C4H8Br2N4Zn (P21/c) was studied in ML-r²SCAN+rVV10, where its m_h equals 6.5 m₀.
Within ML-r²SCAN+rVV10, AsCs2Na (Cmcm) is found to have a m_h of 3.07 m₀.
Within ML-r²SCAN, F7HfLi3 (Cm) is found to have a m_h of 10.6 m₀.
CsI6K5 (C2/m) was studied in ML-r²SCAN+rVV10, where its m_h equals 2.47 m₀.
Fr2NaYCl6 (Fm-3m) was studied in ML-r²SCAN+rVV10, where its m_h equals 2.51 m₀.
Within ML-r²SCAN, CeY2UO8 (R-3m) is found to have a m_h of 1.68 m₀.
Br2Y (R3m) was studied in ML-r²SCAN+rVV10, where its m_h equals 0.84 m₀.
LiO4V2 (Pmc21) was studied in ML-r²SCAN+U, where its m_h equals 4.7 m₀.
Hg2MgSe10Te5Zn12 (R3m) was studied in ML-r²SCAN+rVV10, where its m_h equals 0.54 m₀.
Within ML-r²SCAN+rVV10, Cl6GeKY (P-31c) is found to have a m_h of 15.3 m₀.
CdO3Sn (R-3) was studied in ML-r²SCAN, averaged at 300 K, over all directions, where its avg. m_h* equals 3.16 m₀.
Within ML-r²SCAN+rVV10, Cs7Na2BiSbAs (P1) is found to have a m_h of 3.7 m₀.
GaKS2 (C2/c) was studied in ML-r²SCAN, where its m_h equals 1.89 m₀.
ThTa2O7 (C2/m) was studied in ML-r²SCAN, where its m_h equals 2.58 m₀.
As3CdGa3Li3P3Zn2 (Pmm2) was studied in ML-r²SCAN, without spin-orbit coupling, averaged at 300 K, where its avg. m_h* equals 0.316 m₀.
Within ML-r²SCAN, CaBi2VO6 (R3) is found to have a m_h of 9.0 m₀.
CaIn2Se4 (Cccm) was studied in ML-r²SCAN+rVV10, where its m_h equals 0.73 m₀.
Within ML-r²SCAN, B4Cd2CuO10Zn (Cmcm) is found to have a m_h of 8.4 m₀.
GaO3Y (Pcca) was studied in ML-r²SCAN+rVV10, without spin-orbit coupling, averaged at 300 K, over all directions, where its avg. m_h* equals 2.62 m₀.
Within ML-r²SCAN, Ba2Ca5Ge14N22 (P-62c) is found to have a m_h of 2.85 m₀.
C10H12ClNO (P-1) was studied in ML-r²SCAN+rVV10, where its m_h equals 8.7 m₀.
NbORb3Se3 (R3m) was studied in ML-r²SCAN+rVV10, where its m_h equals 2.98 m₀.
Within ML-r²SCAN, Fe3H20Mg5 (I-4) is found to have a m_h of 13.8 m₀.
AgLaSn2Te4 (P2/m) was studied in ML-r²SCAN+rVV10, where its m_h equals 0.272 m₀.